Machine-learning estimates, not calculations

{"formula": "4H-SiC", "case": "nearest-neighbor pair of a nitrogen atom at an interstitial site and selenium at a silicon site", "xc": "ML-HSE06", "binding energy at E_F = mid-gap [eV]": 1.34}
{"formula": "ZrO2", "sg": "P42/nmc", "case": "interstitial N atoms carrying total charge +1, tetragonal", "xc": "surrogate r2SCAN", "activation energy for migration [eV]": 1.3}
{"formula": "wurtzite BeO", "case": "complex of a magnesium atom occupying a beryllium site and tellurium at an oxygen site", "xc": "ML-predicted HSE06", "binding energy associated with Mg_Be(0) + Te_O(+3) → Mg_Be–Te_O(+3) [eV]": 1.35}
{"formula": "theta-Al2O3", "sg": "C2/m", "case": "C_O substitutional defect adjacent to an interstitial K atom", "xc": "ML-predicted HSE06", "energy gain upon C_O(+2) + K_i(+1) → C_O–K_i(+3) [eV]": -0.62}